Rough figures, taken from calculations and perturbed at random

With approximate HSE06, we obtain for Te on the Si sublattice and one C atom in place of a host Si atom side by side in silicon a binding energy (positive if they attract) (Fermi level at mid-gap) of 0.58 eV.

With approximate HSE06, we obtain for the Al_Hf-Ta_Hf pair in polar orthorhombic HfO2 (remark: some electrons of Al_Hf–Ta_Hf(-8) may be the host's own; Al_Hf–Ta_Hf(-8) may not be converged; some electrons of Ta_Hf(-5) may be the host's own; Ta_Hf(-5) may not be converged) a binding energy (Fermi level at the conduction band's bottom) of 0.09 eV.

Calculations on Ti at a Ga site paired with Zn replacing a Ga atom in monoclinic Ga2O3 with approximate HSE06 yield a binding energy (positive if they attract) (Ti_Ga(0) + Zn_Ga(-1) → Ti_Ga–Zn_Ga(-1)) of 0.09 eV.